Surrogate-model predictions

At the surrogate HSE06 level, the 1NN complex of C substituting for Si with a single Te atom replacing Si in 4H-SiC (remark: shallow levels aren't counted) shows a +2/+1 level relative to the VBM of 1.96 eV. At the ML-predicted r2SCAN level, Au_N with a neighbouring V_N in TiN (rock-salt) shows a migration barrier of 3.42 eV. At the estimated HSE06 level, the Cl_i defect next to the N_O substitutional defect in rutile GeO2 shows a defect-pair binding energy for N_O(0) + Cl_i(+2) → N_O–Cl_i(+2) of 1.09 eV. At the surrogate HSE06 level, one Nb atom in place of a host Si atom immediately neighbouring Ga at a site normally held by O in α-quartz SiO2 (remark: shallow levels aren't counted) shows a ε(+4/+3) − E_V of 0.76 eV. At the estimated HSE06 level, Mg occupying one Zn site adjacent to one Zr atom in place of a host Zn atom in wurtzite ZnO shows a binding energy of the pair in charge state +2 of 0.02 eV. At the ML-estimated HSE06 level, a V_Hf vacancy beside Ga replacing a Si atom in HfSiO4 in I41/amd (remark: shallow levels aren't counted) shows a ε(+1/0) − E_V of 0.93 eV. According to ML-predicted HSE06, an In_Ge substitution next to an extra, interstitial N atom in Ge-I has a complex binding energy with E_F at mid-gap of 0.64 eV. According to ML-predicted HSE06, the Al_B-Li_i pair in cubic BN has a Fermi-level-dependent binding energy at the conduction band's bottom of 1.02 eV. At the ML-predicted r2SCAN level, the 0 state of Zr_Zn bound to a nearest-neighbour Zn vacancy in ZnSe (zinc-blende) shows a hopping barrier for long-range diffusion of 1.59 eV. According to ML-predicted HSE06, Al on Hf's site next to P on Hf's site in o-HfO2 in Pca21 has a binding energy evaluated at the host's own trapped hole's level of 0.72 eV. At the ML-predicted HSE06 level, one N atom in place of a host O atom in the first coordination shell of C occupying one Sn site in alpha-SnO in P4/nmm shows a E_B (neutral) of 0.96 eV. At the ML-estimated HSE06 level, the Lu_Ga-Ta_Ga pair in hexagonal GaN shows an equilibrium binding energy at the valence band's top of 0.17 eV. According to surrogate HSE06, the La-on-In substitution in the first coordination shell of one Na atom in place of a host In atom in In0.5Ga0.5As, with In and Ga in alternate (001) planes (the real alloy is mostly random) has a binding energy evaluated at mid-gap of -0.01 eV. According to surrogate HSE06, the Ni_Sc-Sr_Sc pair in cubic Sc2O3 (remark: shallow levels aren't counted) has a E(-3/-4) − E_VBM of 5.59 eV. At the ML-HSE06 level, the Ba_Al-Mn_Al complex in wurtzite AlN in P63mc (remark: shallow levels aren't counted) shows a transition level above valence band (-1/-2) of 3.27 eV. At the ML-predicted HSE06 level, one Y atom in place of a host Zr atom as a nearest neighbour of Sc on the Si sublattice in zircon (ZrSiO4) (remark: shallow levels aren't counted) shows a +1/0 level, VBM-referenced of 0.18 eV. According to estimated HSE06, a nearest-neighbor pair of Ta on the Al site and Cd substituting for Al in θ-Al2O3 (remark: shallow levels aren't counted) has a 0/-1 ionization level above the VBM of 5.49 eV. At the ML-predicted HSE06 level, the first-neighbour pair formed by Sc occupying one Si site and an extra H atom between lattice sites in sinoite (Si2N2O) (remark: shallow levels aren't counted) shows a ε(+1/0) − E_V of 0.24 eV. At the ML-HSE06 level, the 1NN complex of P occupying one O site with Ca at a site normally held by Y in bixbyite Y2O3 shows a binding energy of the neutral pair of 2.66 eV. According to ML-estimated HSE06, F substituting O and migrating via a O vacancy in the +3 charge state in TiO2 in I41/amd (anatase) has a long-range migration barrier of 1.28 eV. According to estimated HSE06, the first-neighbour pair formed by substitutional Ta on the Hf site and Ba at a site normally held by Hf in HfZrO4 in Pc (an ordered alloy) has a binding energy (positive if they attract) (Ba_Hf(-2) + Ta_Hf(-2) → Ba_Hf–Ta_Hf(-4)) of -0.17 eV. According to ML-HSE06, the nearest-neighbour configuration of a single Cl interstitial and K occupying one In site in bixbyite In2O3 in Ia-3 has a Fermi-level-dependent binding energy at mid-gap of 1.24 eV. According to ML-predicted HSE06, a complex of a Ca_La substitution and Y in place of one Al atom in rhombohedral LaAlO3 in R-3c has a binding energy of the +2 complex of 0.5 eV. At the estimated HSE06 level, the nearest-neighbour pair of the Ca-on-Zr substitution and Be on the Zr sublattice in monoclinic ZrO2 shows an energy released by the reaction Be_Zr(-2) + Ca_Zr(-2) → Be_Zr–Ca_Zr(-4) of -0.33 eV. According to ML-hybrid DFT (HSE06), interstitial vanadium neighboring a Si atom occupying a Ca lattice site in CaF₂ in Fm-3m (remark: shallow levels aren't counted) has a trap level E_t − E_v (3+/1+) of 5.7 eV. At the surrogate HSE06 level, vacancy-mediated Fe_Y (V_Y partner) carrying total charge -4 in rhombohedral YOF shows a migration energy of 2.61 eV. At the ML-r2SCAN level, Zr migration by the vacancy mechanism in BeO in P63mc (wurtzite, on Be's site, paired with a vacancy of Be, charge -2) shows a migration barrier of 2.46 eV. At the estimated HSE06 level, the Li-on-Mg substitution in the first coordination shell of substitutional N on the O site in periclase (MgO) (remark: shallow levels aren't counted) shows a thermodynamic charge transition level (+3/+2) from the valence band of 0.55 eV. According to estimated HSE06, one Fe atom in place of a host Ga atom as a nearest neighbour of one C atom in place of a host O atom in β-Ga2O3 in C2/m has a binding energy (positive if they attract) (Fermi level at the conduction band's bottom) of -0.47 eV. At the ML-predicted HSE06 level, Mn on the Si sublattice next to a single O atom replacing N in beta-Si3N4 in P63/m (remark: shallow levels aren't counted) shows an energy of the +1/0 transition above the valence band top of 1.11 eV. According to ML-r2SCAN, Sn migration by the interstitial mechanism in Si in Fd-3m (diamond-cubic, charge +1) has an energy barrier for diffusion (excluding formation) of 1.04 eV. According to surrogate HSE06, Sr on La's site next to W on La's site in hexagonal La2O3 in P-3m1 (remark: shallow levels aren't counted) has a transition level above valence band (+1/0) of 3.1 eV.